# Values estimated by a neural network for known or invented materials (not calculations)

Cd(0001) on Pt2Si(112) by ML-r²SCAN+rVV10 (remark: this method failed a lab check) => interfacial work of separation 1.87 J m-2